Surrogate-model predictions

Imm2 Cu2GeTe3(010) on P63/mmc Mo2GaC(10-10); estimated r2SCAN+rVV10; interface separation energy 0.93 J m⁻²